ML-HSE06 hybrid DFT predicts that BaHfSn3NO3F3 [I-4] has a predicted band gap of 2.84 eV.

ML-r2SCAN meta-GGA gives a-Sr–Hf–Si–O–N (29.6 at.% Sr, 8.8 at.% Hf, 5.8 at.% Si, 49.6 at.% O and 6.1 at.% N) (remark: a learned potential made the glass) a static dielectric constant ε0 of 13.7.